Note: every value here is a machine-learned estimate of the named method's result; none was calculated or measured. Some random noise has been added.

Modelling Pd at an interstitial site bound to the dopant-decorated vacancy B3V in Ge with ML-estimated hybrid DFT (HSE06), one finds that the incremental binding energy (separate cluster and interstitial minus the combined complex, all neutral) is 3.4 eV.
System: an extra F atom between lattice sites in the interfacial region of Y (hcp)/Si(111) (remark: an idealized interface); functional: ML-estimated DFT (r2SCAN); interface segregation energy (referenced to the dopant inside the semiconductor, negative if the best interface site attracts it): about -3.92 eV.
For the Ni_Ge–Bi_Ge complex in diamond-cubic Ge (Fd3̄m), the ML-estimated hybrid DFT (HSE06) E_bind (neutral pair from neutral constituents, isolated defects minus complex) is about 1.2 eV.
With ML-estimated hybrid DFT (HSE06), the pair binding energy (isolated defects minus complex) for neutral pair from neutral constituents for the Bi–H complex (Bi_O–H_i) in ceria (CeO2) is about 1.7 eV.
Method: ML-estimated hybrid DFT (HSE06); property: trapping energy (energy released when the neutral cluster binds one more neutral interstitial); structure: a complex of one vacancy and four Sn on adjoining lattice sites in Ge with an extra Nb atom between lattice sites attached; value: about 2.3 eV.
The ML-estimated hybrid DFT (HSE06) prediction for the binding energy of the complex for neutral pair from neutral constituents (isolated defects minus complex) of As on Te's site next to interstitial Ni in ZnTe (F-43m) is 1.4 eV.
The table lists the ML-estimated hybrid DFT (HSE06) capture energy (drop in energy on adding one neutral interstitial to the neutral cluster) for the complex formed when one Mo atom in an interstitial position joins a vacancy with four As on neighbouring lattice sites in diamond-cubic Ge (Fd-3m) as about 2.1 eV.
In this work, the dopant segregation energy (positive if the dopant prefers the semiconductor interior to every interface site) for the Pd interstitial at the interface of a-Hf0.5Zr0.5O1.45N0.36 on Si(001) (remark: an idealized interface; a learned potential made the glass) at the ML-estimated DFT (r2SCAN) level is -0.3 eV.
With the ML-estimated hybrid DFT (HSE06) functional, the interstitial trapping energy (energy before capture minus energy after, neutral charge states throughout) for the defect in Si made by adding a single Sc interstitial to a complex of one vacancy and two Al on adjoining lattice sites works out to about 2.0 eV.
For a system consisting of an adsorbed Cu atom directly beside one H atom adsorbed on the sheet in 1L-MoTe2, the ML-estimated hybrid DFT (HSE06) binding energy (neutral pair relative to its separate neutral parts, positive if bound) is 1.4 eV.
In the case of Rh(111) deposited over 9.0e14 H atoms per square centimetre on WO3(010) (monoclinic tungsten trioxide type) (remark: not checked against measurements), the relaxed work of separation (cost per unit area of detaching the film, with the impurity on the more favourable face) from ML-estimated DFT (r2SCAN) is 0.40 J m-2.
The value we adopt for the ML-estimated DFT (r2SCAN) segregation energy (minimum dopant energy over interface sites minus its energy within the semiconductor) of Te at a site normally held by Si at the interface of Zr5Ge3 on SiGe(110) (remark: an idealized interface) is about -2.5 eV.
Density functional theory with ML-estimated hybrid DFT (HSE06) puts the binding energy of the complex (energy released on pairing) for neutral pair from neutral constituents for a complex of In-site Sb and In-site Co in CuAu-type InGaAs2 (alloy with ordered site occupancy) at 0.6 eV.
In the case of Zr in an interstitial position paired with Co in an interstitial position (Zrᵢ–Coᵢ) in rhombohedral LaAlO₃ (R3̄c), the pairing energy (positive = bound) for neutral defects from ML-estimated hybrid DFT (HSE06) is 0.84 eV.
